Zr₂TiO₄ (space group #12)
functional: ML-r2SCAN+rVV10
Debye temperature TD: 573 K

Y₂ScGa₃ (space group #123)
functional: ML-DFT-r2SCAN
Debye temperature TD: 306 K

WBe3 (space group Fm-3m)
functional: ML-DFT-r2SCAN
Debye temperature TD: 541 K

DyRu2Si2 (space group I4/mmm)
functional: ML-DFT-r2SCAN
Debye temperature TD: 417 K

Sr₄LuScMn₂O₁₂ (space group #225)
functional: ML-r2SCAN+U
Debye temperature TD: 556 K

C₂H₇O₂N₃ (space group #2)
functional: ML-r2SCAN+rVV10
Debye temperature TD: 426 K

Ba₂PdH₂ (space group #139)
functional: ML-DFT-r2SCAN
Debye temperature TD: 190 K

Sr3Rh2Au3In (space group P1)
functional: ML-DFT-r2SCAN
Debye temperature TD: 188 K

V2Co2Pd (space group P4/mbm)
functional: ML-DFT-r2SCAN
Debye temperature TD: 488 K

SrMg₂Pt₂ (space group #12)
functional: ML-DFT-r2SCAN
Debye temperature TD: 229 K

La₈ZnBi₅ (space group #82)
functional: ML-r2SCAN+rVV10
Debye temperature TD: 180 K

ZrNb₂N₃ (space group #71)
functional: ML-DFT-r2SCAN
Debye temperature TD: 658 K